Estimated by a model fitted to DFT

Task: estimate the estimated r2SCAN+rVV10 result for NiAs-type RhTe(10-10) grown on orthorhombic PtSi(101).
Answer: work of separation (WoS) 1.17 J/m^2

Task: estimate the estimated r2SCAN+rVV10 result for cubic ScPt3(111) grown on cubic NiAl(110).
Answer: work of separation (WoS) 3.78 J/m^2